monolayer SnSe2 on WSi2(110) by ML-r²SCAN+rVV10 with HSE06 band edges (remark: this method failed a lab check) -> n-type Schottky barrier 0.11 eV
calcium oxide (100) on a tetragonal lead titanate (100) substrate by ML-r²SCAN+rVV10 with HSE06 band edges -> barrier height for holes going from CaO to PbTiO$_{3}$ -0.74 eV
HgCr5S8 in I-4m2, at 300 K by ML-DFT (r2SCAN) -> κ$_{L}$ (isotopically pure) 3.9 W/(m K)
Ba$_{2}$P(BO$_{3}$)$_{2}$ in C2/m, No. 12 by ML-r²SCAN+U -> valence-band hole effective mass 2.23 m_0
BeCdGe$_{2}$P$_{4}$ in I$\bar{4}$, No. 82 by ML-r²SCANh -> formation enthalpy -0.21 eV per atom
FeSi$_{6}$Ir in R3c, No. 161 by ML-DFT (PBEsol) -> shear modulus μ 60 GPa
NaLaSb in P6$_{3}$/mmc, No. 194 by ML-DFT (r2SCAN) -> shear modulus μ 23.8 GPa
CeBiAsTe$_{2}$ in Pna2$_{1}$, No. 33 by ML-r²SCAN+rVV10 -> effective mass of electrons 9.4 m_0
(0001)-oriented Ge$_{2}$CS$_{2}$ surface in P$\bar{3}$m1, No. 164 by ML-r²SCAN+rVV10 -> ionization energy 5.80 eV
HfPd/hafnium oxide by ML-DFT (r2SCAN) (remark: a learned potential made the glass; this method failed a lab check) -> effective metal work function 3.59 eV
Ni$_{2}$Pd$_{7}$Au$_{3}$ in Fmmm, No. 69, interchange of one Ni atom and one Pd atom, charge: 0 by ML-DFT (r2SCAN) -> total energy change on exchanging the positions of two nearby atoms 0.03 eV
Ba3Ni on amorphous Al2O3 by ML-DFT (r2SCAN) (remark: a learned potential made the glass; this method failed a lab check) -> effective metal work function 3.23 eV
non-crystalline Ta$_{59}$La$_{14}$W$_{10}$B$_{17}$ by ML-DFT (r2SCAN) (remark: a learned potential made the glass; the modulus is about 15% above a fully relaxed glass's) -> Young's modulus 108 GPa
Al0.1875Ga0.8125N/In0.1875Al0.8125N on ZnO(0001) by ML-HSE06 + SOC (remark: this method failed a lab check) -> barrier height for electrons going from Al$_{0.1875}$Ga$_{0.8125}$N to In$_{0.1875}$Al$_{0.8125}$N 0.19 eV
Mo5CuGa3 in P63/mcm by ML-DFT (r2SCAN) -> Drude plasma frequency 2.98 eV
(100)-oriented C$_{6}$H$_{10}$CoO$_{6}$ surface in C2/c, No. 15, from the bulk band edges by ML-hybrid DFT (HSE06) -> ionization energy 5.91 eV
TiRu/silicon(110) interface, with segregated Ca by ML-r²SCAN with HSE06 band edges (remark: this method failed a lab check) -> n-type Schottky barrier 0.36 eV
GaP/InP on GaP0.9375Sb0.0625(001) by ML-HSE06 + SOC (remark: this method failed a lab check) -> barrier height for electrons going from GaP to InP -0.41 eV
YHfTi₂Co₂ in C2/m, no. 12 by ML-DFT (r2SCAN) -> Drude plasma frequency 2.51 eV
MnGa$_{3}$ in C2/m, No. 12 by ML-DFT (r2SCAN) (remark: without LO-TO splitting) -> highest phonon wavenumber at q = 0 (without LO–TO splitting) 272 cm-1
TiH4CsN3 in Pnma by ML-r²SCAN+rVV10 (remark: without LO-TO splitting) -> highest phonon wavenumber at q = 0 (without LO–TO splitting) 3504 cm-1
K2TeBr4 in I4/mmm by ML-r²SCAN+rVV10 -> effective mass of electrons 0.63 m_0
ScCuTeS in P21/c, at 300 K by ML-DFT (r2SCAN) -> κ$_{L}$ (isotopically pure) 1.94 W/(m K)
Ag$_{2}$MgCrF$_{7}$ in Imma, No. 74 by ML-r²SCAN+U -> valence-band hole effective mass 14.5 m_0
LiBeP in P4/nmm, No. 129, temperature: 300 by ML-r²SCAN+D4 -> isotopically pure average lattice thermal conductivity at 300 K (r2SCAN, BTE) 9.3 W/(m K)
BiIn$_{3}$S$_{4}$ in Cc, No. 9, $\mathrm{H_{i}}$ center by an ML model of the study of a defect (r²SCAN+rVV10, against HSE06's band edges) (remark: further charges may be stable) -> formation energy of the defect with the Fermi level at mid-gap, under growth conditions that favour it 0.49 eV
Bi2FeO(SO3)2Cl3 in P21/m by ML-r²SCAN+U+rVV10 and HSE06 -> static dielectric constant κ 22.0
Li$_{6}$CoS$_{4}$ in P6$_{3}$mc, No. 186 by ML-DFT (r2SCAN) -> K$_{0}$ 43.1 GPa
Hf$_{2}$Pd/germanium(001) interface by ML-r²SCAN with HSE06 band edges (remark: this method failed a lab check) -> n-type Schottky barrier 0.44 eV
Ta$_{3}$Ru in Immm, No. 71 by ML-DFT (r2SCAN) (remark: without LO-TO splitting) -> highest phonon wavenumber at q = 0 (without LO–TO splitting) 216 cm-1
SrLa$_{2}$WO$_{6}$ in P$\bar{1}$, No. 2 by ML-hybrid DFT (HSE06) -> estimated band gap E$_{g}$ 1.56 eV
SrAlTaO$_{5}$ in C2/c, No. 15 by ML-DFT (r2SCAN) (remark: without LO-TO splitting) -> highest phonon wavenumber at q = 0 (without LO–TO splitting) 931 cm-1